Predictions of a model fitted to DFT for possibly hypothetical materials (not simulated directly)

At the ML-r2SCAN with HSE06 band edges level, Zn on the Ge site in tetragonal Ag2ZnGeS4 (space group I-4, #82) (at the defect's most favorable μ limit) (remark: further charges may be stable) shows a formation energy with Fermi level in mid gap of 1.27 eV.

At the ML-r²SCAN level, the monoclinic hafnium titanium indium telluride HfTiIn3Te8(111) surface (space group Cc, #9) shows an ionization potential of 4.84 eV.

At the ML-r2SCAN+rVV10 level, amorphous In13Se35Si23Te29 (remark: a learned potential made the glass) shows a density of 4.35 g/cm³.

At the ML-r2SCAN+rVV10 level, tetragonal Co2Zn3 intermetallic (space group I4/mmm, #139) shows an energy of formation of -0.02 eV per atom.

According to ML-HSE06, Si on the N site in monoclinic BaSi7N10 (space group Pc, #7) (remark: further charges may be stable) has a transition level above valence band (+1/0) of 2.14 eV.

At the ML-r²SCAN level, monoclinic cobalt iron telluride CoFeTe4 (space group P2_1/c, #14) shows a plasma frequency of 1.66 eV.

At the ML-r2SCAN+U level, tetragonal Ca2Mn2AlGa3O12 (space group P-4m2, #115) shows a bulk modulus of 187 GPa.

According to ML-r2SCAN with HSE06's shift, amorphous Si63Ba29B8 oxynitride with 40% N (remark: a learned potential made the glass; this method failed a lab check) has an estimated Tauc gap of 4.73 eV.

At the ML-r2SCAN+rVV10 level, monoclinic Sr(XeF2)3(SbF6)2 (space group C2/m, #12) shows a mean electron mass of 1.86 electron masses.

At the ML-HSE06+D3 level, cubic rhodium sulfide Rh2S3 (space group Fd-3m, #227) shows an estimated band gap of 1.32 eV.

According to ML-r2SCAN+U, orthorhombic magnesium nickel manganese oxide MgNi3Mn2O8 (space group Imm2, #44) has a hole mass of 2.63 m_e.

According to ML-r²SCAN, rhombohedral Na4NiAlSi4O12Br (space group R3m, #160) has a bulk modulus of 85 GPa.

At the ML-HSE06 level, the (10-2) surface of C4H20N4O6P2Zn (space group P21/c) (from the bulk band edges) shows an ionization potential of 6.64 eV.

According to ML-r²SCAN, tetragonal HfNiAu intermetallic (space group I4mm, #107) has a bulk modulus of 177 GPa.

At the ML-r2SCAN+rVV10 level, the neutral Ag vacancy in hexagonal rubidium silver platinum sulfide RbAgPt3S4 (space group P6/mmm, #191) (Ag-rich) shows a defect formation energy of 0.59 eV.

At the ML-r2SCAN with HSE06 band edges level, F on the Y site in cubic calcium yttrium fluoride Ca3Y4F18 (space group I-43m, #217) (remark: further charges may be stable) shows a transition level above valence band (+1/0) of 1.71 eV.

According to ML-r2SCAN+U, the neutral F vacancy in monoclinic copper nickel fluoride Cu2NiF6 (space group C2/c, #15) (F-rich) has a defect formation energy of 3.58 eV.

According to ML-r²SCAN, AlAs (110) covered by TaB has an interface energy of 2.11 J/m².

According to ML-r²SCAN, Si (001) covered by TaS2 has an interface energy of 0.59 J/m².

At the ML-HSE06 level, EuGd(VO4)2 (space group C2/m) shows an estimated band gap of 3.41 eV.

At the ML-r2SCAN with HSE06 band edges level, Si on Ga's site in InGaP2 (space group P-4m2) (remark: further charges may be stable) shows a transition level above valence band (0/-1) of 1.90 eV.

According to ML-r²SCAN, orthorhombic Zr3Nb4 intermetallic (space group Immm, #71) has a resistivity at 300 K of 63 μΩ cm.

According to ML-HSE06, monoclinic zinc lutetium sulfide Zn2Lu2S5 (space group P2_1/c, #14) has an electronic permittivity of 5.44.

At the ML-r²SCAN level, amorphous Sn40Si40Al20 oxide (remark: a learned potential made the glass) shows a static dielectric constant of 8.3.